# Properties predicted by machine learning for possibly hypothetical materials (not first-principles results)

Al2Ca3Sb4 (C2/m) was studied in ML-r2SCAN+rVV10, where its R at λ = 550 nm equals 42.0 %. Ca3Ru3Pt (Cmcm) was studied in ML-r2SCAN, where its R at λ = 550 nm equals 53.1 %. La2Pd3Si2 (Cmmm) was studied in ML-r2SCAN, where its R at λ = 550 nm equals 47.5 %. Within ML-r2SCAN, Ag4HfIn3Sr2 (P-4m2) is found to have a R at λ = 550 nm of 60.4 %. Within ML-r2SCAN, SnU2V (Amm2) is found to have a R at λ = 550 nm of 56.6 %. Within ML-r2SCAN, Al28Ba7Cu14Er3Mg4 (Amm2) is found to have a R at λ = 550 nm of 57.6 %. Hf2Os4Ru2Ti (P3m1) was studied in ML-r2SCAN+rVV10, where its R at λ = 550 nm equals 56.9 %. Al3BCuLa2Ni4 (P-3m1) was studied in ML-r2SCAN, where its R at λ = 550 nm equals 52.7 %. Within ML-r2SCAN, Mg3Mn2Ni4 (P-3m1) is found to have a R at λ = 550 nm of 50.9 %. AlY2ScO (P4/mmm) was studied in ML-r2SCAN, where its R at λ = 550 nm equals 58.4 %. Ga3HgLa2 (Pmm2) was studied in ML-r2SCAN, where its R at λ = 550 nm equals 46.8 %. Cu2In2IrPtZr2 (P-4m2) was studied in ML-r2SCAN, where its R at λ = 550 nm equals 44.8 %. Al7Ba3Zn2 (R-3m) was studied in ML-r2SCAN, where its R at λ = 550 nm equals 62.9 %. Within ML-r2SCAN, Au6PtZn2 (C2/m) is found to have a R at λ = 550 nm of 62.9 %. Pt5SnSi (P4/mmm) was studied in ML-r2SCAN, where its R at λ = 550 nm equals 61.1 %. Within ML-r2SCAN, C4SnGeTe2 (Cm) is found to have a R at λ = 550 nm of 32.5 %. Within ML-r2SCAN, Rh2Sc (C2/m) is found to have a R at λ = 550 nm of 59.4 %. Within ML-r2SCAN, Sc6SrAl (P4/mmm) is found to have a R at λ = 550 nm of 51.1 %. Pt2Sc (Pnma) was studied in ML-r2SCAN, where its R at λ = 550 nm equals 53.8 %. Within ML-r2SCAN, Co2SiZr2 (C2/c) is found to have a R at λ = 550 nm of 54.9 %. GaLaPtY (F-43m) was studied in ML-r2SCAN, where its R at λ = 550 nm equals 50.7 %. Fe2Si4SrY (P21/m) was studied in ML-r2SCAN, where its R at λ = 550 nm equals 43.6 %. Within ML-r2SCAN, AsCrZr (Pnma) is found to have a R at λ = 550 nm of 49.5 %. O2Sb (P42/mnm) was studied in ML-r2SCAN, where its R at λ = 550 nm equals 7.1 %. Within ML-r2SCAN, Ba2Ir2Nd (C2/m) is found to have a R at λ = 550 nm of 45.9 %. Within ML-r2SCAN, AlLa6Pd5 (C2/m) is found to have a R at λ = 550 nm of 51.2 %. Within ML-r2SCAN, AsSi2Ti5 (I4/mcm) is found to have a R at λ = 550 nm of 47.9 %. Within ML-r2SCAN, CrSe3Ti (P21/m) is found to have a R at λ = 550 nm of 32.6 %. AuCa2Mo4SrZn4 (P-4) was studied in ML-r2SCAN, where its R at λ = 550 nm equals 57.2 %. Within ML-r2SCAN, C4S3Sc (Cmmm) is found to have a R at λ = 550 nm of 22.3 %. Within ML-r2SCAN, B6N3Re3Ta2Ti11 (Cmmm) is found to have a R at λ = 550 nm of 52.1 %. Within ML-r2SCAN, BiGeIn4 (Pmma) is found to have a R at λ = 550 nm of 76.6 %.